formula & space group & case & method & remark & result \\
\hline
a-Ge4P30Se66 (at.%) & - & - & ML-r2SCAN+rVV10 & a learned potential made the glass & tensile modulus 15 GPa \\
a-Si0.57Ta0.33La0.1O1.06N0.71 & - & - & ML-r2SCAN & a learned potential made the glass & estimated bandgap energy with band tails included 2.5 eV \\
monolayer BiOBr in contact with NbN(100) & - & - & ML-r2SCAN+rVV10 & - & unrelaxed work of separation W_sep 0.7 J m-2 \\
Fe4SiSn3P4 & Pnma, no. 62 & - & ML-GW (G0W0 from r2SCAN) & - & estimated band-gap energy 0.4 eV \\
B2O3 & Imm2, no. 44 & interstitial oxygen (O_i) & ML-r2SCAN with HSE06 band edges & further charges may be stable & charge-state transition level (0/+) referenced to the VBM 1.6 eV \\
HfSnO4 & Cmmm & Nb on Hf's site & ML-HSE06 & further charges may be stable & charge-state transition level (0/+) referenced to the VBM 3.2 eV \\
Y2Se3 & Fddd, no. 70 & yttrium-site zirconium (Zr_Y) & ML-r2SCAN+rVV10 with HSE06 band edges & further charges may be stable & charge-state transition level (-/0) referenced to the VBM 2.2 eV \\
Lu6Ge4O17 & P2/c, no. 13 & - & ML-r2SCAN & without LO-TO splitting & highest-frequency Γ mode without LO–TO splitting 898 cm^-1 \\
KLaO2 & R-3m & - & ML-r2SCAN & - & bulk elastic modulus 70 GPa \\
a-Ga39Ge37Te13Se11 (at.%) & - & - & ML-r2SCAN+rVV10 & a learned potential made the glass & energy of formation ΔE_f -0.1 eV atom⁻¹ \\
ZrIr2 on H-terminated diamond(001) & - & - & ML-r2SCAN with HSE06 band edges & this method failed a lab check & E_c − E_F at the interface 4.0 eV \\
LuSc2LiSi2O8F2 & Cm, no. 8 & - & ML-r2SCAN, quasi-harmonic to first order & - & direction-averaged linear expansion coefficient α_L(300 K) computed with the r2SCAN functional 7 ppm/K \\
Ag(001) on Ta3N5(011) (pseudobrookite structure) & - & - & ML-r2SCAN+rVV10 & this method failed a lab check & work of separation 1.0 J m-2 \\
a-Ge0.52La0.37Sc0.11O1.11N0.43 & - & - & ML-r2SCAN & a learned potential made the glass & per-atom formation energy -2.4 eV atom⁻¹ \\
largely disordered SrNi/ZrO2 & - & - & ML-r2SCAN & a learned potential made the glass; this method failed a lab check & effective work function of the metal on the dielectric 3.5 eV \\
Zn7Ag5Y & Imm2, no. 44 & - & ML-r2SCAN & - & E_f -0.2 eV atom⁻¹ \\
Pd(001) on N-ended Ta2N(11−21) (ε-Fe2N structure) & - & - & ML-r2SCAN+rVV10 & this method failed a lab check & work of separation 3.2 J m-2 \\
Be2Ge2As3P & C2 & (20-1) surface & ML-r2SCAN+rVV10 & - & surface energy per unit area 1.2 J m-2 \\
Sn-terminated CaSnO3(010) (orthorhombic perovskite structure)–V(110) interface & - & - & ML-r2SCAN+rVV10 with HSE06 band edges & - & E_c − E_F at the interface 0.5 eV \\
Cd in Co at 400 K & - & - & ML-r2SCAN & - & ΔG_seg (bulk → GB) -0.7 eV \\
ZrMn2P4O14 & P1, no. 1 & - & ML-r2SCAN+U and HSE06 & - & static dielectric constant 8 \\
SrF2·6H2O & P321 & - & ML-HSE06 & - & high-frequency dielectric constant 2.1 \\
TbSbO4 & C2/c & Nd on Tb's site & ML-HSE06 & further charges may be stable; 4f levels left out & charge-state transition level (0/+) referenced to the VBM 0.5 eV \\
Mo2HoNaO8 & I-4, no. 82 & - & ML-HSE06 & 4f levels left out & estimated band-gap energy 4.6 eV \\